Formula, Functional, Remark, Electron barrier [eV]
monoclinic Pt6Si5 (001) on a hexagonal AlN (11-20) substrate, ML-r2SCAN+rVV10 with HSE06 band edges, this method failed a lab check, 2.79
monoclinic TaS3 (10-1) on a monoclinic Y2GeO5 (10-1) substrate, ML-r2SCAN+rVV10 with HSE06 band edges, this method failed a lab check, 2.61
orthorhombic HfSi2 (021) on a cubic MgO (100) substrate, ML-r2SCAN+rVV10 with HSE06 band edges, this method failed a lab check, 3.35
trigonal Ta2C (10-10) on a tetragonal BaTiO3 (110) substrate, ML-r2SCAN+rVV10 with HSE06 band edges, this method failed a lab check, 0.01
P21/c MoO2(10-1) on P-43m Cu3TaSe4(110), ML-r2SCAN+rVV10 with HSE06 band edges, this method failed a lab check, 1.75
Fm-3m Pd(111) on C2/c LiTa3O8(110), ML-r2SCAN+rVV10 with HSE06 band edges, this method failed a lab check, 1.15
tetragonal WSi2 (110) on a trigonal Mg3Sb2 (0001) substrate, ML-r2SCAN+rVV10 with HSE06 band edges, this method failed a lab check, 0.06
rhombohedral PdCoO2 (0001) on a trigonal Sm2O2S (0001) substrate, ML-r2SCAN+rVV10 with HSE06 band edges, this method failed a lab check; 4f levels left out, 1.69
P6422 TaSi2(10-10) on P63/mmc GaS(0001), ML-r2SCAN+rVV10 with HSE06 band edges, this method failed a lab check, 0.41
orthorhombic Ti2Se (100) on a cubic CsPbF3 (100) substrate, ML-r2SCAN+rVV10 with HSE06 band edges, this method failed a lab check, 1.19
cubic NiSi2 (110) on a tetragonal BiOBr (001) substrate, ML-r2SCAN+rVV10 with HSE06 band edges, this method failed a lab check, -0.23
cubic Pb (111) on an orthorhombic Ba2ZnSb2 (010) substrate, ML-r2SCAN+rVV10 with HSE06 band edges, this method failed a lab check, 0.29
tetragonal NbP (103) on a cubic GaSb (111)A substrate, ML-r2SCAN+rVV10 with HSE06 band edges, this method failed a lab check, 0.55
cubic ScPd3 (111) on an orthorhombic YScO3 (110) substrate, ML-r2SCAN+rVV10 with HSE06 band edges, this method failed a lab check, 2.81
P-6m2 MoC(11-20) on R-3m RbTmS2(10-14), ML-r2SCAN+rVV10 with HSE06 band edges, this method failed a lab check; 4f levels left out, 0.86
W (110) (Im-3m) on an orthorhombic Bi2S3 (100) substrate, ML-r2SCAN+rVV10 with HSE06 band edges, this method failed a lab check, 0.18